Estimates, from a fitted model

For each compound: ML-estimated band gap [electron volts]; ML-estimated Debye temperature [K]; ML-estimated formation enthalpy [eV atom⁻¹]; ML-estimated bulk modulus B [GPa]
ordered SnSe0.5S0.5 | 0.96 201 -0.49 36.6
CuZn2GaTe4 | 1.50 229 -0.47 49.2
Sn2SbS1.07Se0.93I3 | 1.56 143 -0.39 20.8
In3Al0.2Lu0.8S6 | 1.76 256 -1.1 67
Cs0.98Rb0.02Se3TmZn | 2.54 178 -1.6 27.0
Zn0.03Cd0.97In2SnAs4 (#121) | 0.29 236 -0.22 58
Rb3Sb0.31Bi1.69Cl9 (#150) | 2.83 155 -1.6 14.8
SnBi0.46Sb1.54Te4 (#166) | 0.29 166 -0.23 34.4
SiAg2HgSe4 | 1.55 168 -0.32 47.3
Li3InBr6 | 3.92 176 -1.5 19.2
Tm0.9In0.1PSe3 | 1.66 189 -1.0 34.5
Na3WO4H | 4.16 327 -1.9 42.2
Zn2Ga3PO9 | 4.89 457 -2.2 122
HoGaB14 | 1.18 885 -0.25 203
Ti0.7V0.3O2 (I41/amd) | 1.57 580 -3.0 181
Cs3PW3S0.12O12.88 | 3.21 259 -2.4 55
Rb3HPb3I10 | 2.16 102 -0.9 11.6
Ba2Sn0.9Ni0.1O4 | 2.80 367 -2.7 111
CuSb0.04Bi0.96S2 (#62) | 1.01 225 -0.35 53
NbAg3Se4 | 2.05 159 -0.45 23.1
Sm(InS2)3 | 1.11 270 -1.1 71
Ga6As5Sb | 1.00 324 -0.37 70
K0.01Na0.99GaGe2O6 | 5.04 499 -2.1 106
Na10In2Ga2Se11 | 2.55 200 -1.1 25.6